Ir4InSc5 in P4/mmm
functional: ML-r²SCAN
Debye temp.: 316 K